* Ru(0001) on KBr(110) (rock salt structure): ML-r2SCAN+rVV10 with HSE06 band edges n-type barrier height 2.08 eV